| compound | symmetry | system | functional | remark | result |
|---|---|---|---|---|---|
| hafnium iron silver germanide Hf6Fe9Ag3Ge4 | P4/mbm | (1 1 0) face | ML-r2SCAN meta-GGA | - | work function 4.06 eV |
| CaGdON | R3m | - | ML-r2SCAN meta-GGA | - | shear modulus 79 GPa |
| NiGe2O5 | Pmn21 | Ni migration by the vacancy mechanism, charge: 3, path: the easiest | ML-HSE06 on a learned potential's paths | - | migration energy ΔE_m 1.40 eV |
| AuAl2(111)–monolayer GaS interface | - | - | ML-r2SCAN+rVV10 | - | unrelaxed separation energy per unit area 0.32 J/m² |
| amorphous niobium gallium oxide (Ga/(Nb+Ga) = 0.32) | - | - | ML-r2SCAN meta-GGA | a learned potential made the glass | dielectric constant κ (static) 17.1 |
| lutetium aluminum zinc fluoride LuAlZn2F10 | P-6m2 | (21-31) face | ML-r2SCAN meta-GGA | - | valence band maximum below the vacuum level 8.70 eV |
| BrNdTe | P4/nmm | - | ML-HSE06 hybrid DFT | - | ε_inf 7.72 |
| Ti(0001) coating on ZnF2(100) | - | - | ML-r2SCAN+rVV10 with HSE06 band edges | - | Schottky barrier to the conduction band 1.07 eV |
| barium lead tin oxide BaPbSn2O6 | R3m | - | ML-HSE06, on the structure from r2SCANh | - | HSE06 electronic dielectric constant 4.59 |
| Ta-Al compound Ta3Al5 | Cmmm | - | ML-r2SCAN meta-GGA | - | ω_p 4.45 eV |
| ZrPt3 | Pm-3m | (211) surface | ML-r2SCAN meta-GGA | - | work function 4.61 eV |
| molybdenum manganese oxide MoMnO4 | I4_122 | - | ML-r2SCAN+U | - | shear modulus 29.2 GPa |
| amorphous Co-W-Si-N (23 at.% W, 15 at.% Si and 9 at.% N, balance Co) | - | - | ML-r2SCAN meta-GGA | a learned potential made the glass | mass density 11.29 g/cc |
| Zn(0001) coating on VB(111) | - | - | ML-r2SCAN+rVV10 | this method failed a lab check | work of separation W_sep 2.49 J/m² |
| GaAs0.875Sb0.125/In0.625Al0.375P on GaAs(001) | - | - | ML-HSE06 with spin–orbit coupling | this method failed a lab check | CBM of the second layer relative to the first layer 0.33 eV |
| CrFeH2N4Nb4(0 0 1) surface | P4mm | - | ML-GGA-PBEsol | - | surface energy per unit area 1.48 J/m² |